Rough figures, taken from calculations and perturbed at random.

For the unrelaxed W_ad of a film of Ni3Zn on SiO2 (remark: a learned potential made the glass), approximate r²SCAN yields 0.59 J/m².
What does approximate r²SCAN give for the highest transition-state energy among solute hops of vacancy-mediated N diffusion on the O sublattice in tetragonal SnO (q=+1)? 1.49 eV.
The approximate r²SCAN functional places the acceptor ionization energy (−1/0) for the Sn_Hf–Ba_Hf center in m-HfO2 (remark: the host may rearrange around Ba_Hf–Sn_Hf(0)) at 0.16 eV.
This section concerns Cl migration by the interstitial mechanism in TiO2 (P42/mnm, rutile, charge -1) (remark: r2SCAN's barrier changed by +0.42 eV from the smaller supercell to the larger, so it may not be converged in the cell's size; In r2SCAN another form that isn't compact lies up to 0.5 eV below the one that the barrier counts from), whose migration barrier in all three dimensions in approximate r²SCAN is about 1.20 eV.
With approximate r²SCAN (VASP, unrelaxed, k points: 4, spin orbit: False), the change in electron Schottky barrier height for substitutional In on Si site 4 of plane 3, with 4 Si nearest neighbors, in sample 2 of an amorphous Ti0.33Si0.67 contact to Si is about 0.60 eV.
For reference, the approximate HSE acceptor ionization energy (−1/0) for N on As's site next to interstitial H in zinc-blende GaAs (F-43m) (remark: the host may rearrange around N_As–H_i(-1)) is 0.8 eV.
Within the approximate HSE approximation, the E_bind (neutral defects, positive if bound) for the H_i–H_i center in AlN takes the value about 2.9 eV.
The short answer is that the approximate r²SCAN VBM of Si0.5Ge0.5 relative to Si for the Si0.5Ge0.5/Si(110) heterointerface (remark: the alloy is an ordered stand-in) is 0.40 eV.
The approximate r²SCAN+rVV10 reversible work per unit area to separate the interface into two free surfaces for the Pt2Si(112) (ThH2 structure)/Pt(001) interface is about 3.62 J/m².
What does approximate r²SCAN give for the interfacial segregation energy relative to bulk In0.25Ga0.75As of Bi substituting for As at the In0.25Ga0.75As/GaAs(001) heterointerface (at a coverage of 0.78 × 10¹⁴ atoms cm⁻²)? -0.04 eV.
With the approximate HSE functional, the metastable double acceptor level (−2/−1) below E_c for the Si_Y–Si_Y center in bixbyite Y2O3 (remark: the host may rearrange around Si_Y–Si_Y(-2)) works out to about 0.4 eV.
With exchange and correlation described by approximate r²SCAN, the E_bind (C_O^{0} + Mg_Hf^{-2} -> (C_O–Mg_Hf)^{-2}, positive if bound) for the Mg_Hf–C_O center in monoclinic ordered Hf0.5Zr0.5O2 (#7, ordered mixed crystal) is 0.36 eV.
Density functional theory with approximate r²SCAN puts the acceptor ionization energy (−1/0) for the N_O–B_Si center in orthorhombic Si2N2O (#36) at about 1.93 eV.
For a system consisting of a post-perovskite CaPtO3(010)/hexagonal WS2(0001) heterostructure, the approximate r²SCAN+rVV10 with HSE06 band edges VBM of CaPtO3 relative to WS2 is 0.17 eV.
Evaluating the Schottky barrier Φ_p for the AuAl2(111)/monolayer SnSe2 contact (remark: the sheet didn't stay whole; this method failed a lab check: a barrier's change between two contacts, against spectra) with approximate r²SCAN+rVV10 with HSE06 band edges gives about 1.19 eV.
